Approximate values from a learned model for materials that may not exist

1. Ra2Ca(BO3)2 (No. 12): ML-PBE0 electronic contribution to the dielectric constant 3.07
2. ZnBi2Te2Se2 (C2): ML-HSE06 electronic contribution to the dielectric constant 14.2
3. Na3NbO4 (I-43m): ML-r2SCAN electronic contribution to the dielectric constant 3.25
4. CsZnAsTe3 (P21/m): ML-r2SCAN and r2SCAN+rVV10 electronic contribution to the dielectric constant 9.9
5. AuGaSe2 (I-42m): ML-r2SCAN clamped-ion permittivity ε_∞ computed with the r2SCAN functional 7.23
6. SrAg2GeSe2S2 (C2): ML-HSE06 electronic contribution to the dielectric constant 6.23
7. Na3La9O3(BO3)8 (No. 189): ML-r2SCAN clamped-ion permittivity ε_∞ computed with the r2SCAN functional 3.49
8. Zr2SiW2N8 (No. 12): ML-r2SCAN clamped-ion permittivity ε_∞ computed with the r2SCAN functional 8.2
9. Te3Si2O13 (R-3): ML-r2SCAN electronic contribution to the dielectric constant 3.45
10. CdBeTe2 (No. 9): ML-r2SCAN electronic contribution to the dielectric constant 7.36
11. RbMnCrF6 (No. 149): ML-r2SCAN+U+rVV10 and HSE06 electronic contribution to the dielectric constant 2.05
12. YCdAsO (P4/nmm): ML-r2SCAN electronic contribution to the dielectric constant 9.2
13. ordered Zn0.4Cd0.6Te (No. 7): ML-r2SCAN and r2SCAN+rVV10 electronic contribution to the dielectric constant 7.55
14. Cd3PtO2(BO3)2 (No. 12): ML-r2SCAN clamped-ion permittivity ε_∞ computed with the r2SCAN functional 4.55
15. BaGaBS4 (P4332): ML-HSE06 electronic contribution to the dielectric constant 4.53
16. BaZn2In6O12 (P-6): ML-HSE06 electronic contribution to the dielectric constant 4.10
17. Mg2Sn5Se12 (No. 10): ML-r2SCAN clamped-ion permittivity ε_∞ computed with the r2SCAN functional 8.3
18. ordered Sc0.6In0.4N (No. 129): ML-HSE06 electronic contribution to the dielectric constant 7.62
19. sodium tellurate dihydrate (No. 15): ML-r2SCAN and r2SCAN+rVV10 electronic contribution to the dielectric constant 2.62
20. aluminum oxyhydroxide (No. 7): ML-HSE06 electronic contribution to the dielectric constant 2.87
21. CdPO4 (No. 189): ML-r2SCAN clamped-ion permittivity ε_∞ computed with the r2SCAN functional 3.24
22. Zn2SeO5 (No. 15): ML-r2SCAN electronic contribution to the dielectric constant 4.16
23. SrMnIrO6 (No. 149): ML-HSE06 electronic contribution to the dielectric constant 5.84
24. Ca2Bi2S5 (No. 14): ML-HSE06 electronic contribution to the dielectric constant 7.38
25. Ba4SmInTeSe9 (P1): ML-HSE06 electronic contribution to the dielectric constant 6.59
26. K3La2PuS6 (No. 12): ML-r2SCAN clamped-ion permittivity ε_∞ computed with the r2SCAN functional 4.50
27. RbCu3S2 (No. 12): ML-HSE06 electronic contribution to the dielectric constant 5.94
28. K6Lu2Ti2Si6PtO24 (No. 31): ML-r2SCAN clamped-ion permittivity ε_∞ computed with the r2SCAN functional 3.03
29. Y2SiW3O14 (No. 150): ML-r2SCAN0 electronic contribution to the dielectric constant 3.03
30. CdCo2F6 (No. 162): ML-r2SCAN+U and HSE06 electronic contribution to the dielectric constant 2.38
31. C10H24SnCl2N4S2 (No. 2): ML-HSE06 electronic contribution to the dielectric constant 2.83
32. ZnNi3B4O10 (No. 1): ML-HSE06, on the structure from r2SCAN+U electronic contribution to the dielectric constant 3.21